Formula, Space group, System, Theory, Result
Be1 Ge1 S4 Te2, Pc, "Vac(Be)^0, Be-rich", ML-r2SCAN meta-GGA, energy of formation 3.09 eV
1L-phosphorene supported on Sn(101), -, -, ML-r2SCAN+rVV10, W_ad (unrelaxed) 0.45 J/m2
Ge1 Ti2, Pnma, (201) surface plane, ML-r2SCAN meta-GGA, electron work function 4.03 eV
Y2Cu2O5, Pnma, -, ML-r2SCAN meta-GGA, compression modulus 129 GPa